Please note that all values here are machine-learned estimates of the indicated method's results, not actual calculations or measurements. Some random noise has been added.

For aluminum on a host lattice site at the Si(111) face beneath a layer of Au (fcc) (remark: an idealized interface), the segregation energy (best interface site versus semiconductor bulk, negative values favour pile-up) expected from ML-estimated r2SCAN is about -2.4 eV.
As for the Al_Si substitutional defect where Ta$_2$Si meets SiGe(001) (remark: an idealized interface), the segregation energy per dopant atom with ML-estimated r2SCAN comes out at -0.2 eV.
In the ML-estimated r2SCAN description of the V$_3$Ge (relaxed from COD 1538974)/SiGe(110) interface with platinum at an interstitial site (remark: an idealized interface), the segregation energy is -2.0 eV.
With exchange and correlation described by ML-estimated r2SCAN, the best-site segregation energy for a single manganese interstitial placed at the AgZn-on-Si(111) interface (remark: an idealized interface) is -1.2 eV.
For substitutional selenium on the Ge site where Os (hcp) meets Ge(110) (remark: an idealized interface), ML-estimated r2SCAN gives the interfacial dopant segregation energy as -2.0 eV.
For the interface segregation energy of an interface between a-Hf$_{0.7}$Ga$_{0.3}$O$_{1.85}$ and SiGe$_3$(001) containing zirconium at an interstitial site (remark: an idealized interface; a learned potential made the glass), ML-estimated r2SCAN yields -5.40 eV.
Density functional theory with ML-estimated r2SCAN puts the bulk-to-interface transfer energy (dopant energy at the best interface site minus that in the semiconductor) for substitutional arsenic on the Si site at the interface of Si(111) with an overlayer of WGe$_2$ (MoSi2 type) (remark: an idealized interface) at -0.8 eV.
Using ML-estimated r2SCAN, we find that the segregation energy (minimum dopant energy over interface sites minus its energy within the semiconductor) for a single silver interstitial placed at the HfRh$_3$-on-Si(110) interface (remark: an idealized interface) is -3.3 eV.
The entry for a single fluorine interstitial at the boundary between Si(001) and a film of Ni$_3$Ge (remark: an idealized interface) records the ML-estimated r2SCAN bulk-to-interface transfer energy (dopant energy at the best interface site minus that in the semiconductor) as -1.37 eV.
For the segregation energy (energy change on moving the dopant from inside the semiconductor to its most stable interface site) of gallium at a site normally held by Si at an interface site in the Hf$_4$CuSi$_4$ (relaxed from COD 7213544)/Si(001) stack (remark: an idealized interface), ML-estimated r2SCAN yields about -1.0 eV.
